Surrogate-model predictions

surrogate HSE06 gives Te on Ge's site next to a vacancy of Ge in diamond-cubic Ge (Fd-3m) a binding energy of the -1 complex of 2.42 eV.

ML-estimated HSE06 predicts that a single S atom replacing O in the first coordination shell of substitutional W on the Zr site in Hf0.5Zr0.5O2 in hafnia's polar orthorhombic form, with Hf and Zr in alternate (001) planes (remark: shallow levels aren't counted) has an energy of the 0/-1 transition above the valence band top of 4.59 eV.

surrogate HSE06 gives the first-neighbour pair formed by one Y atom in place of a host Hf atom and La occupying one Hf site in hafnon, HfSiO4 an equilibrium binding energy at mid-gap of -0.32 eV.

ML-estimated HSE06 predicts that Ba on Hf's site next to Na on Hf's site in monoclinic HfO2 has a pair binding energy at total charge -5 of -0.73 eV.

ML-HSE06 gives Sr substituting for Al next to the Cu_i defect in zinc-blende AlAs (remark: shallow levels aren't counted) a transition level for +1/0 relative to the VBM of 0.23 eV.

ML-estimated r2SCAN gives Ga-site La with an adjacent Ga vacancy with charge -3 in β-Ga2O3 an energy barrier for diffusion (excluding formation) of 2.45 eV.

ML-HSE06 gives the O vacancy as a nearest neighbour of the Mn interstitial in bixbyite In2O3 a complex binding energy for total charge 0 of 0.89 eV.

estimated r2SCAN gives the Hf_Y-V_Y pair, q = -2 in YOF (R-3m) (rhombohedral) a hopping barrier for long-range diffusion of 3.32 eV.

ML-HSE06 gives vacancy-assisted O on Si sites (with V_Si) in the -1 charge state in SiC (4H) an energy barrier for diffusion (excluding formation) of 6.74 eV.

ML-predicted HSE06 gives I_i in charge state -1 in orthorhombic Si2N2O an activation energy for migration of 0.74 eV.

surrogate HSE06 predicts that a nearest-neighbor pair of Ga in place of one Ti atom and C in place of one O atom in rutile TiO2 (P42/mnm) has a binding energy for all-neutral constituents of 2.75 eV.

ML-HSE06 gives Be at a site normally held by Al in the first coordination shell of a single Y atom replacing Al in alpha-Al2O3 (remark: shallow levels aren't counted) a ε(+1/0) − E_V of 1.01 eV.

ML-estimated r2SCAN predicts that S(i) in the 0 charge state in Sc2O3 (Ia-3) (bixbyite) has a migration barrier of 1.34 eV.

ML-estimated HSE06 gives the 1NN complex of substitutional In on the Zn site with substitutional Lu on the Zn site in zinc-blende ZnSe (F-43m) a fixed-charge binding energy for In_Zn(+1) + Lu_Zn(+1) → In_Zn–Lu_Zn(+2) of -0.29 eV.

ML-estimated HSE06 gives the first-neighbour pair formed by W substituting for Mo and a single Co interstitial in 2H-MoS2 (P63/mmc) (remark: shallow levels aren't counted) a ε(+1/0) − E_V of 1.19 eV.

estimated HSE06 predicts that In on Y's site next to interstitial vanadium (V, which isn't a vacancy) in cubic Y2O3 (Ia-3) (remark: shallow levels aren't counted) has a transition level ε(2-/-) measured from the VBM of 5.43 eV.